Estimated by a model fitted to DFT

crystal  symmetry  system  functional  remark  result
2H-WS2  P63/mmc  Fe_W-Y_W pair  estimated HSE06  shallow levels aren't counted  transition level for -1/-2 relative to the VBM 0.7 eV
silicon  -  extra, interstitial Cu atom paired with an extra, interstitial Li atom  ML-estimated HSE06  shallow levels aren't counted  +1/0 ionization level above the VBM 0.93 eV